Values estimated by a neural network for possibly hypothetical materials (not first-principles results).

Calculations on Na₃SbO₃ [P2₁3] with ML-r2SCAN yield an intensity of the strongest IR band of 895 km/mol.
With ML-r2SCAN+U and HSE06, we obtain for Ag2GeCoF6 [P21/c] an intensity of the strongest IR band of 413 km/mol.
With ML-r2SCAN, we obtain for Sn₈Ge₂OsSeS₁₁ [P2₁3] an intensity of the strongest IR band of 2690 km/mol.
Calculations on Cs₆SCl₄ [P4/mnc] with ML-r2SCAN+rVV10 and r2SCAN yield an intensity of the strongest IR band of 485 km/mol.
With ML-r2SCAN, we obtain for LaTbO3 [P-1] an intensity of the strongest IR band of 685 km/mol.
Calculations on SrLaAgSe2S [Cmcm] with ML-r2SCAN yield an intensity of the strongest IR band of 399 km/mol.
Calculations on Li₃Mn₉O₁₆ [P4̄m2] with ML-r2SCAN+U and HSE06 yield an intensity of the strongest IR band of 4994 km/mol.
Calculations on SiNi₂S₄ [I4̄] with ML-r2SCAN yield an intensity of the strongest IR band of 637 km/mol.